Estimated by a model fitted to DFT

formula, method, remark, work of separation [J/m²]
Nb2B3(010)/Ni2In3(01-11) junction, ML-predicted r²SCAN+rVV10, -, 2.99
Ta2C(0001)/BiAlO3(11-20) junction, ML-predicted r²SCAN+rVV10, this method failed a lab check: work of separation, 3.81
BaMoO3(100)/Co2FeAl(111) junction, ML-predicted r²SCAN+rVV10, -, 3.17
CoSi2(111)/Na(111) junction, ML-predicted r²SCAN+rVV10, -, 1.64
TaIr3(100)/HoTl(110) junction, ML-predicted r²SCAN+rVV10, -, 4.09
LuRh2(110)/Y2O3(110) junction, ML-predicted r²SCAN+rVV10, this method failed a lab check: work of separation, 1.78
Ag(001)/Zr-terminated Zr2SnC(0001) (211 MAX type) stack, ML-predicted r²SCAN+rVV10, "this method has passed no lab check, and failed one on pairs that react", 3.14
Fd-3m LaNi2(110) on P63mc GaN(10-10), ML-predicted r²SCAN+rVV10, this method failed a lab check: work of separation, 2.33
TiAl3(001)/Rb2HgO2(101) junction, ML-predicted r²SCAN+rVV10, this method failed a lab check: work of separation, 0.39
AlB2-type YSi2(11-20)/CdSnP2(110) junction, ML-predicted r²SCAN+rVV10, this method failed a lab check: work of separation, 0.93
BaZrO3(100)/SiC(110) (F-43m) junction, ML-predicted r²SCAN+rVV10, -, 2.5
AlN(0001)A/SnS2(0001) junction, ML-predicted r²SCAN+rVV10, -, 1.2
LaBi(100)/LaH2(111) junction, ML-predicted r²SCAN+rVV10, -, 1.27
P63/mcm Hf5Ge3(10-10) on Fm-3m VH2(111), ML-predicted r²SCAN+rVV10, -, 3.29
P63/mmc Lu(0001) on Fm-3m Li3Sb(100), ML-predicted r²SCAN+rVV10, this method failed a lab check: work of separation, 1.46
MnIr(112)/ZnTiO3(10-14) junction, ML-predicted r²SCAN+rVV10, this method failed a lab check: work of separation, 1.85